Estimates, from a fitted model

# ML-estimated highest phonon frequency ω_max [cm-1]; ML-estimated Debye temperature [K]; ML-estimated modulus of elasticity [GPa]; ML-estimated atomic volume [Å³]
NaNbGe3O9 (P-6c2): 987 413 100 13.97
Ba2MgO6S: 962 439 140 13.39
Fe0.14Co0.86Bi2O4: 661 244 70 14.93
GaNb5O12: 835 538 200 11.55
Ca3Co2CuO9: 709 434 110 11.51
Si0.1Ge0.9Te2: 340 161 30 31.9
Zr2NbSe: 259 302 160 19.84
Pd2S7Tm2 (Fd-3m): 401 271 80 19.49
Cd0.09Zn0.91Se: 225 264 72 23.2
O6Sc2TiZn: 709 575 210 10.87
CoEuO3: 630 441 220 10.76
BeO16S3Zr3: 1364 466 100 13.76
F7Re3Se7: 508 186 39 19.76
Au2Ta: 156 240 190 16.82
CLaLi: 642 288 69 18.78
Cl4PtRb2: 326 148 18 31.9
AgC2CsN2 (R-3): 2196 131 15 26.5
NbGe1.4Ga0.6: 299 433 240 16.26
BiCl6LiRb2 (Fm-3m): 291 182 26 28.8
Cs2SnBr0.43Cl5.57: 315 131 14 31.3
LiNSeZr: 579 396 130 15.79
Ca2S2Sb2Se3: 294 227 48 26.2
Bi4Fe3GdO12: 663 317 110 13.30
HoMgSb: 242 272 100 25.1
CuO3Y: 678 479 160 12.40
NaGaH2CO5: 3116 438 68 10.15
AsKLiO5V: 966 406 75 13.55
Cd2Mo2S7: 471 227 49 21.6
Gd0.98Yb0.02N: 336 430 250 15.46
Yb0.1Tb1.9MnNiO6 (P2_1/c): 647 441 200 10.99
As3NiO13Tm3: 922 428 150 12.55
AlLiS2: 466 420 60 19.69